Estimated by a model fitted to DFT

According to ML-HSE06, the nearest-neighbour configuration of one Ta atom in place of a host Sc atom and one Si atom in place of a host O atom in bixbyite Sc2O3 has a reaction energy gain for Si_O(+4) + Ta_Sc(+2) → Si_O–Ta_Sc(+6) of -1.34 eV.

At the surrogate HSE06 hybrid DFT level, the complex formed by vanadium in an interstitial position and B incorporated on the Hf sublattice in monoclinic hafnium oxide (space group P21/c, no. 14) shows a binding energy (positive if they attract) (Fermi level at the host's own trapped hole's level) of 1.14 eV.

According to ML-predicted HSE06, a complex of Cu on the Ga site and Nb on the Ga site in cubic GaAs has a defect-pair binding energy for Cu_Ga(-1) + Nb_Ga(+2) → Cu_Ga–Nb_Ga(+1) of 0.67 eV.

At the estimated HSE06 level, substitutional Re on the Mo sublattice paired with Ti in place of one Mo atom in 2H-MoS2 (space group P63/mmc) shows a fixed-charge binding energy (q = -1) of 0.84 eV.

According to ML-estimated HSE06, beryllium at a silicon site paired with a hydrogen atom at an interstitial site in 3C-SiC (space group F-43m) has a pair binding energy (Be_Si(-1) + H_i(+1) → Be_Si–H_i(0)) of 2.07 eV.

According to ML-HSE06, Fe on Si's site next to P on Si's site in β-Si3N4 has a binding energy (positive if they attract) (Fe_Si(0) + P_Si(+1) → Fe_Si–P_Si(+1)) of 0.21 eV.

At the ML-estimated HSE06 level, the B_C-V_C pair in C (space group Fd-3m) shows a binding energy evaluated at mid-gap of 1.92 eV.

According to ML-HSE06, one Be atom in an interstitial position in the first coordination shell of Be substituting for Sn in α-SnO (space group P4/nmm) has a binding energy in the neutral charge state of 2.18 eV.

At the estimated HSE06 level, Ba occupying one Zr site and substitutional Y on the Zr site side by side in monoclinic ZrO2 (space group P21/c) shows a binding energy (positive if they attract) (Ba_Zr(-2) + Y_Zr(-1) → Ba_Zr–Y_Zr(-3)) of -0.25 eV.

At the ML-predicted HSE06 level, substitutional phosphorus on the germanium sublattice next to palladium in place of one germanium atom in diamond-cubic Ge (space group Fd-3m) shows a binding energy (positive if they attract) (P_Ge(+1) + Pd_Ge(-2) → P_Ge–Pd_Ge(-1)) of 0.85 eV.

At the ML-HSE06 level, a complex of Li on the In sublattice and Al on the In sublattice at nearest-neighbour separation in InGaZnO4 (space group P2/m) (an ordered alloy) shows a binding energy (positive if they attract) (Al_In(+1) + Li_In(+1) → Al_In–Li_In(+2)) of 0.33 eV.

According to estimated HSE06, carbon at a hafnium site paired with antimony at a hafnium site in HfZrO4 (space group Pc) (an ordered alloy) has a binding energy for C_Hf(0) + Sb_Hf(-1) → C_Hf–Sb_Hf(-1) of 0.95 eV.

According to surrogate HSE06, the Se vacancy next to one As atom in place of a host Se atom in bulk 2H-WSe2 has a fixed-charge binding energy for As_Se(-1) + v_Se(0) → As_Se–v_Se(-1) of 0.07 eV.

According to ML-HSE06, substitutional Be on the Si sublattice beside As at a Si site in α-quartz SiO2 has a binding energy with the Fermi level at the conduction band's bottom of -1.36 eV.

At the estimated HSE06 level, one O atom in an interstitial position in the first coordination shell of one Li atom in place of a host Al atom in sapphire (Al2O3) shows a complex binding energy, Li_Al(0) + O_i(+1) → Li_Al–O_i(+1) of 1.85 eV.

At the ML-HSE06 level, a complex of Ga substituting for In and substitutional Ta on the In site at nearest-neighbour separation in bixbyite In2O3 shows a binding energy evaluated at mid-gap of 0.12 eV.

According to surrogate HSE06, Na replacing a Sr atom beside C substituting for Sr in tetragonal SrTiO3 (space group I4/mcm) has a binding energy (positive if they attract) (C_Sr(-2) + Na_Sr(-1) → C_Sr–Na_Sr(-3)) of -0.11 eV.

According to ML-predicted HSE06, La on Y's site next to Zr on Y's site in cubic Y2O3 (space group Ia-3) has a binding energy for La_Y(0) + Zr_Y(0) → La_Y–Zr_Y(0) of 0.16 eV.

According to estimated HSE06, a single Be interstitial as a nearest neighbour of one F atom in place of a host N atom in α-GaN has a binding energy (positive if they attract) (F_N(0) + Be_i(+2) + 2 e⁻ → F_N–Be_i(0)) of 1.22 eV.

According to ML-estimated HSE06, a complex of a single Li interstitial and a single Li interstitial at nearest-neighbour separation in β-Ga2O3 (space group C2/m) has a binding energy (positive if they attract) (Fermi level at the host's own trapped hole's level) of -0.19 eV.

At the ML-HSE06 level, the Cl_i-Cu_i pair in α-CaF2 shows a binding energy (positive if they attract) (between neutral defects) of 4.53 eV.

At the ML-HSE06 level, the nearest-neighbour pair of Zn substituting for B and Ag occupying one B site in cubic BN shows a reaction energy gain for Ag_B(-1) + Zn_B(-1) → Ag_B–Zn_B(-2) of -0.31 eV.

At the ML-estimated HSE06 level, one N atom in an interstitial position paired with Ga at a site normally held by Si at nearest-neighbour distance in Si-I shows a reaction energy gain for Ga_Si(-1) + N_i(+1) → Ga_Si–N_i(0) of 0.93 eV.

According to estimated HSE06, the first-neighbour pair formed by a single Si atom replacing Al and one Si atom in place of a host N atom in w-AlN has a neutral complex dissociation energy of 4.5 eV.